Surrogate-model predictions

compound; system; theory; remark; -2/-3 level relative to the VBM [eV]
monoclinic HfO2; O_Hf-V_Hf complex; ML-predicted HSE06; shallow levels aren't counted; 2.19